formula, functional, remark, electron barrier [eV]
MoN(10-10)/PbS(100), ML-r2SCAN+rVV10 with HSE06 band edges, this method failed a lab check, -0.3
TiB2(10-12)/BAs(100), ML-r2SCAN+rVV10 with HSE06 band edges, this method failed a lab check, 1.3
Hf(10-11)/Ba2NF(10-14), ML-r2SCAN+rVV10 with HSE06 band edges, this method failed a lab check, 0.0
NbP(001)/InSe(0001) [P-6m2], ML-r2SCAN+rVV10 with HSE06 band edges, this method failed a lab check, 0.6
Re(10-10)/cubic ZnS(110), ML-r2SCAN+rVV10 with HSE06 band edges, this method failed a lab check, 1.1
"P213 PtAl(100) on Fm-3m CsF(100), fit 2", ML-r2SCAN+rVV10 with HSE06 band edges, this method failed a lab check, 1.7
Ni3Sn4(100)/LaLuO3(100), ML-r2SCAN+rVV10 with HSE06 band edges, this method failed a lab check, 3.1
"Pmmn Ag3Sn(001) on Cccm SrGa2Te4(110), fit 2", ML-r2SCAN+rVV10 with HSE06 band edges, this method failed a lab check, 0.1
VN(100)/MgSiAs2(100), ML-r2SCAN+rVV10 with HSE06 band edges, this method failed a lab check, 1.0
TiSi2(001) [Fddd]/IrF3(01-12), ML-r2SCAN+rVV10 with HSE06 band edges, this method failed a lab check, 2.2
"TaO2(110)/GaF3(10-11), fit 2", ML-r2SCAN+rVV10 with HSE06 band edges, this method failed a lab check, 0.9
Fm-3m ZrN(100) on P42/mnm MgTa2O6(100), ML-r2SCAN+rVV10 with HSE06 band edges, this method failed a lab check, 0.4
Pm-3m FeRh(110) on Immm Rb2PtS2(011), ML-r2SCAN+rVV10 with HSE06 band edges, this method failed a lab check, 0.8
ZrMo2(100)/Bi2Ti4O11(100), ML-r2SCAN+rVV10 with HSE06 band edges, this method failed a lab check, 0.4
"YPt2(110)/BaZrO3(100), fit 2", ML-r2SCAN+rVV10 with HSE06 band edges, this method failed a lab check, 0.9
ZrNi3(10-10)/AlSb(110), ML-r2SCAN+rVV10 with HSE06 band edges, this method failed a lab check, 0.9